Approximate values from a learned model for possibly hypothetical materials (not calculations):

Calculations on the point defect V_Hf (q = 0) in GaHf (space group I4₁/a) (under hafnium-rich conditions) with ML-r2SCAN yield a formation energy before geometry optimization of 3.65 eV. Calculations on the point defect V_Be (q = 0) in BeY (space group Pm-3m) (under beryllium-rich conditions) with ML-r2SCAN yield a formation energy before geometry optimization of 0.81 eV. Calculations on the point defect V_B (q = 0) in Te₂NiPt₃B₄ (space group P-4m2) (under boron-rich conditions) with ML-r2SCAN yield a formation energy before geometry optimization of 0.86 eV. With ML-r2SCAN, we obtain for the point defect V_Sn (q = 0) in PdSn₂Y₅ (space group I4/mcm) (under tin-rich conditions) a formation energy before geometry optimization of 3.52 eV. Calculations on the point defect V_P (q = 0) in Cr₂PN₃ (space group Cmc2₁) (under phosphorus-rich conditions) with ML-r2SCAN yield a formation energy before geometry optimization of 8.4 eV. With ML-r2SCAN, we obtain for a neutral Pt vacancy in PtAu (space group Pnma) (Pt-rich) a formation energy before geometry optimization of 0.81 eV. With ML-r2SCAN, we obtain for the point defect Vac_O (q = 0) in V₂Sr₂O₇ (space group Cmc2₁) (under oxygen-rich conditions) a formation energy before geometry optimization of 4.77 eV. With ML-r2SCAN, we obtain for the point defect V_In (q = 0) in InNd₄Te₃ (space group I4/mmm) (under indium-rich conditions) a formation energy before geometry optimization of 1.67 eV. Calculations on the point defect V_P (q = 0) in Na₃P (space group Pmmn) (under phosphorus-rich conditions) with ML-r2SCAN yield a formation energy before geometry optimization of 2.98 eV. Calculations on a neutral As vacancy in La6BiAs3P2 (space group C2/m) (As-rich) with ML-r²SCAN+rVV10 yield a formation energy before geometry optimization of 3.83 eV. With ML-r2SCAN, we obtain for the point defect V_Rh (q = 0) in RhIn (space group Cmmm) (under rhodium-rich conditions) a formation energy before geometry optimization of 0.93 eV. With ML-r2SCAN, we obtain for the point defect V_Ga (q = 0) in Cr₄GaS₈ (space group F-43m) (under gallium-rich conditions) a formation energy before geometry optimization of 4.34 eV. Calculations on the point defect V_Os (q = 0) in RuOsB (space group Pmma) (under osmium-rich conditions) with ML-r2SCAN yield a formation energy before geometry optimization of 2.33 eV. With ML-r²SCAN+rVV10, we obtain for the point defect V_Sr (q = 0) in Al₂SrSb₂ (space group P2₁/c) (under strontium-rich conditions) a formation energy before geometry optimization of 3.96 eV. Calculations on the point defect V_Zr (q = 0) in GaRhZr (space group P-62m) (under zirconium-rich conditions) with ML-r2SCAN yield a formation energy before geometry optimization of 3.99 eV. With ML-r2SCAN, we obtain for a neutral Ti vacancy in Ti3AuN (space group Cmcm) (Ti-rich) a formation energy before geometry optimization of 3.24 eV. Calculations on the point defect V_H (q = 0) in TiSi₃H₈F₂₄ (space group P3) (under hydrogen-rich conditions) with ML-r2SCAN yield a formation energy before geometry optimization of 3.88 eV. Calculations on a neutral S vacancy in Ag3PS4 (space group C2/m) (S-rich) with ML-r2SCAN yield a formation energy before geometry optimization of 1.90 eV. With ML-r2SCAN, we obtain for the point defect V_O (q = 0) in HfGeO₄ (space group I4₁md) (under oxygen-rich conditions) a formation energy before geometry optimization of 5.7 eV. With ML-r2SCAN, we obtain for a neutral O vacancy in ZnIn2O4 (space group Fd-3m) (O-rich) a formation energy before geometry optimization of 4.57 eV. With ML-r2SCAN, we obtain for the point defect V_Pt (q = 0) in Pt₃Si (space group Cmcm) (under platinum-rich conditions) a formation energy before geometry optimization of 1.20 eV. With ML-r2SCAN, we obtain for the point defect V_W (q = 0) in WScAs₃ (space group Cm) (under tungsten-rich conditions) a formation energy before geometry optimization of 2.23 eV. With ML-r2SCAN, we obtain for the point defect V_Sc (q = 0) in BiScO₃ (space group C2/c) (under scandium-rich conditions) a formation energy before geometry optimization of 15.6 eV. Calculations on a neutral Al vacancy in GdAlO3 (space group Pnma) (Al-rich) with ML-r2SCAN yield a formation energy before geometry optimization of 14.5 eV.